Estimates for ideal, clean interfaces

Task: estimate the ML-predicted r2SCAN+rVV10 result for Ta (110) on an α-silicon nitride-structured Si3N4 (0001) substrate (remark: this method failed its lab check).
Answer: interfacial work of separation 3.2 J/m2

Q: What does ML-predicted r2SCAN+rVV10 give for an orthorhombic Rb2P3 (111)/rhombohedral RbSmSe2 (0001) stack?
A: The interfacial work of separation is 0.2 J/m2.

Q: What does ML-predicted r2SCAN+rVV10 give for a rhombohedral Bi4Se3 (0001)/zircon-type CaCrO4 (100) stack (remark: this method failed a lab check: work of separation)?
A: The interfacial work of separation is 0.4 J/m2.

Q: What does ML-predicted r2SCAN+rVV10 give for a rhombohedral Ni3S2 (10-11)/rhombohedral LiCoO2 (10-14) stack (remark: this method failed a lab check: work of separation)?
A: The interfacial work of separation is 1.2 J/m2.

Task: estimate the ML-predicted r2SCAN+rVV10 result for a cubic LaSb (100)/monoclinic TaON (100) stack (remark: this method failed a lab check: work of separation).
Answer: interfacial work of separation 1 J/m2

Q: What does ML-predicted r2SCAN+rVV10 give for a TiSi2 (010) (Cmcm)/cubic Sc4C3 (110) stack (remark: this method failed a lab check: work of separation)?
A: The interfacial work of separation is 2.3 J/m2.

Q: What does ML-predicted r2SCAN+rVV10 give for a body-centered tetragonal In (001)/orthorhombic NiSi (001) stack?
A: The interfacial work of separation is 1.9 J/m2.

Task: estimate the ML-predicted r2SCAN+rVV10 result for a tetragonal AgGaS2 (101)/cubic TiPtSn (110) stack.
Answer: interfacial work of separation 1.7 J/m2